Q: What does ML-r²SCAN and HSE06 give for Gd3FeMnS7 (space group P63)?
A: The static relative permittivity is 18.

Q: What does ML-r²SCAN give for monoclinic As2BaMo2O12 (space group P2_1/c, monoclinic)?
A: The static relative permittivity is 12.

Task: estimate the ML-r²SCAN result for triclinic C10H12N2O (space group P-1, triclinic).
Answer: static relative permittivity 4.0

Q: What does ML-r²SCAN give for orthorhombic ordered Mg1.5Zn0.5Al2O5 (space group Pca2_1, orthorhombic)?
A: The static relative permittivity is 9.

Task: estimate the ML-r²SCAN+U and HSE06 result for Sc3GaTi2O10 (space group P21).
Answer: static relative permittivity 27

Q: What does ML-r²SCAN+U and HSE06 give for monoclinic Ca2MnO12Si4Zn (space group C2, monoclinic)?
A: The static relative permittivity is 9.

Task: estimate the ML-PBE0 result for monoclinic Ge2O8SnZn2 (space group C2/c, monoclinic).
Answer: static relative permittivity 11

Q: What does ML-r²SCAN give for monoclinic Al3NbO9Sr2 (space group Pm, monoclinic)?
A: The static relative permittivity is 14.

Task: estimate the ML-r²SCAN and r²SCAN+rVV10 result for tetragonal Al2Se2Te (space group I4_1md, tetragonal).
Answer: static relative permittivity 8

Q: What does ML-r²SCAN and r²SCAN+rVV10 give for monoclinic C2MnO4 (space group C2/c, monoclinic)?
A: The static relative permittivity is 7.

Q: What does ML-r²SCAN and r²SCAN+rVV10 give for monoclinic Ba3P4Sb2 (space group P2_1/c, monoclinic)?
A: The static relative permittivity is 17.

Q: What does ML-r²SCAN give for MgSiAg5PS8 (space group Pmn21)?
A: The static relative permittivity is 9.

Task: estimate the ML-r²SCAN result for orthorhombic BaHNb3O9 (space group P2_12_12_1, orthorhombic).
Answer: static relative permittivity 34

Task: estimate the ML-r²SCAN result for orthorhombic thallium(III) arsenate (space group Cmcm, orthorhombic).
Answer: static relative permittivity 12

Q: What does ML-r²SCAN+D4 give for tetragonal CuMo4O16Rb3Zn2 (space group I-42d, tetragonal)?
A: The static relative permittivity is 8.

Q: What does ML-r²SCAN+U and HSE06 give for rhombohedral manganese hexafluorozirconate (space group R-3, rhombohedral)?
A: The static relative permittivity is 6.5.